Estimated by a model fitted to DFT

Formula & Method & Remark & Result \\
\hline
TiAl(101)/Si-terminated CoSi(111) & estimated r²SCAN+rVV10 & this method has passed no lab check, and failed one on pairs that react & work of separation (WoS) 3.8 J/m² \\
B2 HoRh(110)/tetragonal Mo$_5$Si$_3$(100) interface & estimated r²SCAN+rVV10 & - & work of interfacial separation 3.5 J/m² \\
tetragonal CuAl$_2$(101)/L12 VIr$_3$(100) interface & estimated r²SCAN+rVV10 & - & work of interfacial separation 4.8 J/m² \\
β′-NbRu(101)/α2-Ti$_3$Al(10$\bar{1}$0) interface & estimated r²SCAN+rVV10 & - & work of interfacial separation 4.4 J/m² \\